Learned estimates of DFT results for real and hypothetical materials.

crystal & symmetry & case & functional & remark & result \\
\hline
Tl2U3NbO12 & P-1 & - & ML-r²SCAN+U & - & effective mass of electrons 25.3 m₀ \\
Al2SiO5(001) with a Ni(111) overlayer & - & - & ML-r²SCAN+rVV10 & this method failed a lab check & ideal work of separation (W_sep) 1.08 J/m² \\
SiHg2Te2Se2 & P-42m, No. 111 & - & ML-r2SCAN meta-GGA & without LO-TO splitting & highest optical phonon frequency at Γ 405 cm-1 \\
Ca2Te3O8 & C2/c, No. 15 & - & ML-r2SCAN meta-GGA & - & εs 13.5 \\
Rb2CaH4(001) [I4/mmm]/WSe2(0001) [P63/mmc] & - & - & ML-r²SCAN+rVV10 with HSE06 band edges & - & valence band discontinuity ΔEv (positive if higher in Rb2CaH4) -0.03 eV \\
Lu2TeS2 & R-3m, No. 166 & interchange of one Lu atom and one Te atom, charge: 0 & ML-r2SCAN meta-GGA & - & formation energy of a pair of neighbouring anti-site defects 8.20 eV \\
interface of In0.5Al0.3125Ga0.1875As with InAs0.5625P0.4375, (001) orientation, at the in-plane lattice constant of AlAs & - & - & ML-HSE06 + SOC & this method failed a lab check & valence band discontinuity ΔEv (positive if higher in In0.5Al0.3125Ga0.1875As) -0.09 eV \\
YGeTe3 & R-3, No. 148 & (3-2-12) face, from the bulk band edges & ML-HSE06 hybrid DFT & - & VBM depth below vacuum 5.76 eV \\
Fm-3m TbAs(100) on I4/mmm MoSi2(001), fit 3 & - & - & ML-r²SCAN+rVV10 & this method failed a lab check & separation work 1.55 J/m² \\
MgBeGe2N4 & P-3m1, No. 164 & C substitutional on N (C_{N}) & ML-r²SCAN with HSE06 band edges & further charges may be stable & trap level Et − Ev (0/1+) 0.38 eV \\
CoAl(110) on LaAlO3(10−14) (rhombohedral perovskite structure) & - & - & ML-r²SCAN+rVV10 with HSE06 band edges & - & n-type Schottky barrier height 1.55 eV \\
K2Rb6HfTaAlO22 & P1 & (001) surface & ML-r2SCAN meta-GGA & - & surface energy σ 0.27 J/m² \\
Mg8GaB3Rh8 & Cmce, No. 64 & (110) face & ML-r2SCAN meta-GGA & - & surface energy σ 1.59 J/m² \\
ScZrCo2Al & Imm2, No. 44 & - & ML-r2SCAN meta-GGA & - & E_f -0.35 eV atom⁻¹ \\
CdPbZn2F8 & I-4, No. 82 & - & ML-r2SCAN meta-GGA & - & effective mass of electrons 0.95 m₀ \\
Na9Li3Gd4I24 & C2 & - & ML-r²SCAN+rVV10 & - & εs 8.0 \\
GeO2(10-11) [P3121]/KSmS2(10-14) [R-3m] & - & - & ML-r²SCAN+rVV10 with HSE06 band edges & 4f levels left out & valence band discontinuity ΔEv (positive if higher in GeO2) -2.51 eV \\
Ru2NiZnN & P4/mmm & - & ML-r2SCAN meta-GGA & - & ωp 4.03 eV \\
Ti3Rh3Al2 & R3m, No. 160 & (01-18) face & ML-DFT (PBEsol) & - & surface energy σ 2.18 J/m² \\
YCuTe2 & P3m1 & interstitial H, in the growth that favours it most & ML-r²SCAN+rVV10 with HSE06 band edges & further charges may be stable & formation energy with the Fermi level at midgap 1.39 eV \\
Hf3Sb/amorphous HfO2 gate stack, with 4.5 O/nm² at the interface & - & - & ML-r2SCAN meta-GGA & a learned potential made the glass; this method failed a lab check & effective work function 3.53 eV \\
ScPt3(100) [Pm-3m] deposited on Ga2Se3(010) [Cc] & - & - & ML-r²SCAN+rVV10 with HSE06 band edges & this method failed a lab check & n-type Schottky barrier height 0.95 eV \\
amorphous Sn0.44In0.32Zn0.24O1.6 & - & - & ML-r2SCAN meta-GGA & a learned potential made the glass & static relative permittivity 15.3 \\
chalcopyrite silver gallium telluride & - & Te-on-Ga antisite defect (Te_{Ga}) & ML-HSE06 hybrid DFT & further charges may be stable & trap level Et − Ev (1-/0) 0.65 eV \\